| crystal | space group | case | method | ionization potential [eV] |
|---|---|---|---|---|
| monoclinic ZnSe2O5 | C2/c | (11-2) slab | ML-DFT-r2SCAN | 6.6 |